Machine-learning estimates for real and hypothetical materials (not simulated directly).

Crystal & Space group & Theory & Remark & ω_max(Γ) [cm-1] \\
\hline
orthorhombic SSr3Te2 & Ibam, No. 72 & ML-r2SCAN+rVV10 & without LO-TO splitting & 233 \\
Na2B2Se5 & Pnma & ML-DFT-r2SCAN & without LO-TO splitting & 773 \\
triclinic MgSiO3 (magnesium metasilicate) & P-1, No. 2 & ML-DFT-r2SCAN & without LO-TO splitting & 1099 \\
triclinic Al32O47 & P1, No. 1 & ML-DFT-r2SCAN & without LO-TO splitting & 923 \\
Li5Ac4AsO13 & C2/m & ML-DFT-r2SCAN & without LO-TO splitting & 779 \\
MnAgAs & P-62m & ML-DFT-r2SCAN & without LO-TO splitting & 209 \\
tetragonal Co6PRu2Y14 & P4/mmm, No. 123 & ML-DFT-r2SCAN & without LO-TO splitting & 255 \\
trigonal BeGe2S14Sm6 & P3, No. 143 & ML-DFT-r2SCAN & without LO-TO splitting & 498 \\
BaCaZnS3 & Cmcm & ML-r2SCAN+rVV10 & without LO-TO splitting & 330 \\
triclinic La2N5V2 & P1, No. 1 & ML-DFT-r2SCAN & without LO-TO splitting & 842 \\
hexagonal InLa3NiSe7 & P63, No. 173 & ML-DFT-r2SCAN & without LO-TO splitting & 246 \\
Mg2In2S5 & P-3m1 & ML-r2SCAN+rVV10 & without LO-TO splitting & 418 \\